Surrogate-model predictions

Compound; Space group; System; Method; Result
α-SnO; P4/nmm; N_O-P_Sn pair; ML-predicted HSE06; binding energy at E_F = the valence band's top 0.79 eV
SiC; -; interstitial F with charge +1, 3C; estimated r2SCAN; energy barrier for diffusion (excluding formation) 2.4 eV
polar orthorhombic HfO2; Pca21; 1NN complex of Mn at an interstitial site with a vacant Hf site; ML-predicted HSE06; binding energy (positive if they attract) (v_Hf(-2) + Mn_i(+3) → v_Hf–Mn_i(+1)) 5.06 eV
LaAlO3; R-3c; interstitial Ta atoms with charge +2, rhombohedral; ML-r2SCAN; diffusion barrier 2.01 eV
rutile SnO2; -; Ga interstitial, q = +1; ML-HSE06; rate-limiting migration barrier 0.58 eV
zinc-blende InP; F-43m; Ca on In's site next to Nb on In's site; ML-HSE06; energy released by the reaction Ca_In(-1) + Nb_In(+1) → Ca_In–Nb_In(0) 0.37 eV
zinc-blende GaP; F-43m; complex of a La_Ga substitution and Y at a Ga site; ML-HSE06; reaction energy gain for La_Ga(0) + Y_Ga(0) → La_Ga–Y_Ga(0) -0.05 eV
silicon; -; Co at an interstitial site and an extra O atom between lattice sites on neighbouring sites; surrogate HSE06; binding energy (Fermi level at the conduction band's bottom) 0.39 eV
alpha-GaN; -; Br in place of one N atom next to Ca on the Ga site; ML-estimated HSE06; binding energy evaluated at mid-gap 1.2 eV
zinc-blende GaAs; -; F_i defect as a nearest neighbour of substitutional N on the As site; estimated HSE06; binding energy (positive if they attract) (N_As(0) + F_i(-1) → N_As–F_i(-1)) 0.34 eV
β-Ga2O3; -; interstitially diffusing Si carrying total charge +2; surrogate r2SCAN; migration enthalpy 1.09 eV
ceria (CeO2); Fm-3m; first-neighbour pair formed by C at a site normally held by O and one Nb atom in place of a host Ce atom; surrogate HSE06; neutral-state association energy 1.9 eV